Surrogate-model predictions

P63/mmc Nb2GaC(0001) on Cmcm SrSn(001) was studied in surrogate r²SCAN+rVV10, where its work of separation equals 2.06 J/m². CaSnO3 (01-12) (R-3)/TiS3 (001) (P2_1/m) was studied in surrogate r²SCAN+rVV10, where its work of separation equals 0.35 J/m². Pm-3m ZrRu(110) on Pmc21 AlGaN2(010) [wurtzite (10-10)] was studied in surrogate r²SCAN+rVV10 (remark: this method failed a lab check: work of separation), where its work of separation equals 2.84 J/m². Cu (110) (Fm-3m)/Ba5Sb4 (201) (Cmce) was studied in surrogate r²SCAN+rVV10 (remark: this method failed a lab check: work of separation), where its work of separation equals 1.67 J/m². YIr2 (110) (Fd-3m)/PtSn2 (110) (Fm-3m) was studied in surrogate r²SCAN+rVV10, where its work of separation equals 2.91 J/m². P6/mmm HfB2(11-20) on R-3m B6O(01-12) was studied in surrogate r²SCAN+rVV10 (remark: this method failed a lab check: work of separation), where its work of separation equals 4.14 J/m². Within surrogate r²SCAN+rVV10, TiB (001) (Pnma)/RbF (100) (Fm-3m) (remark: this method failed a lab check: work of separation) is found to have a work of separation of 0.9 J/m². Within surrogate r²SCAN+rVV10, Ta2Se (001) (P4/nmm)/AlB2 (10-12) (P6/mmm) is found to have a work of separation of 0.54 J/m². Ir2P (111) (Fm-3m)/ZrC (100) (Fm-3m) was studied in surrogate r²SCAN+rVV10, where its work of separation equals 3.41 J/m². Within surrogate r²SCAN+rVV10, ScGe (001) (Cmcm)/Ag2ZnSiS4 (010) (Pc) (remark: this method failed a lab check: work of separation) is found to have a work of separation of 1 J/m². Within surrogate r²SCAN+rVV10, the interface between CuAu (101) and scheelite-type PbWO4 (001) (remark: this method failed a lab check: a work of adhesion's change between two substrates) is found to have a work of separation of 0.63 J/m². CaHCl (001) (P4/nmm)/HfSe3 (101) (P2_1/m) was studied in surrogate r²SCAN+rVV10, where its work of separation equals 0.26 J/m². Within surrogate r²SCAN+rVV10, Ba2ZrO4 (001) (I4/mmm)/MgSiAs2 (001) (I-42d) is found to have a work of separation of 1.01 J/m². TiH2 (112) (I4/mmm)/PbTe (100) (Fm-3m) was studied in surrogate r²SCAN+rVV10 (remark: this method failed a lab check: work of separation), where its work of separation equals 1.02 J/m². Within surrogate r²SCAN+rVV10, Ta2Ni (110) (I4/mcm)/As (0001) (R-3m) is found to have a work of separation of 3.32 J/m². ZnS (110) (F-43m)/Ge2Sb2Te5 (0001) (P-3m1) was studied in surrogate r²SCAN+rVV10, where its work of separation equals 0.27 J/m². KErTe2 (10-14) (R-3m)/AlAs (110) (F-43m) was studied in surrogate r²SCAN+rVV10, where its work of separation equals 0.5 J/m². Within surrogate r²SCAN+rVV10, Pm-3m FeNi3(100) on Fd-3m Bi2Ir2O7(100) is found to have a work of separation of 2.46 J/m². Zr (0001) (P6_3/mmc)/CuAu (101) (P4/mmm) was studied in surrogate r²SCAN+rVV10, where its work of separation equals 3.68 J/m². Within surrogate r²SCAN+rVV10, Ni(111) on C(110) (diamond structure) (remark: this method failed its lab check) is found to have a work of separation of 4.65 J/m². Within surrogate r²SCAN+rVV10, PdGa (110) (P2_13)/V3Sn (100) (Pm-3n) is found to have a work of separation of 3.18 J/m². Zr (0001) (P6_3/mmc)/CuAu (110) (P4/mmm) was studied in surrogate r²SCAN+rVV10, where its work of separation equals 3.84 J/m². Within surrogate r²SCAN+rVV10, RuAl (111) (Pm-3m)/MgI2 (0001) (P-3m1) (remark: this method failed a lab check: work of separation) is found to have a work of separation of 0.76 J/m². Within surrogate r²SCAN+rVV10, Co2Si (001) (Pnma)/FePd (001) (P4/mmm) is found to have a work of separation of 4.45 J/m². ZnSnSb2 (110) (I-42d)/MgH2 (110) (P4_2/mnm) was studied in surrogate r²SCAN+rVV10, where its work of separation equals 0.72 J/m². Sb2Te (0001) (P-3m1)/Rh2P (111) (Fm-3m) was studied in surrogate r²SCAN+rVV10, where its work of separation equals 1.48 J/m². Within surrogate r²SCAN+rVV10, ZrGe2 (010) (Cmcm)/BN (110) (F-43m) (remark: this method failed a lab check: work of separation) is found to have a work of separation of 1.89 J/m². Within surrogate r²SCAN+rVV10, ZrTe2 (0001) (P-3m1)/Ti3O (10-10) (P-31c) is found to have a work of separation of 1.84 J/m². Within surrogate r²SCAN+rVV10, P-4m2 InGaAs2(100) [zincblende (110)] on Pnma SnSe(100) is found to have a work of separation of 0.38 J/m². V3B4 (112) (Immm)/Ti2N (110) (P4_2/mnm) was studied in surrogate r²SCAN+rVV10, where its work of separation equals 4.62 J/m². Within surrogate r²SCAN+rVV10, Mo3Si (111) (Pm-3n)/Ga3PO7 (11-20) (R3m) (remark: this method failed a lab check: work of separation) is found to have a work of separation of 3.11 J/m². Within surrogate r²SCAN+rVV10, Sr2Nb5O9 (001) (P4/mmm)/ScPdSb (100) (F-43m) (remark: this method failed a lab check: work of separation) is found to have a work of separation of 1.16 J/m².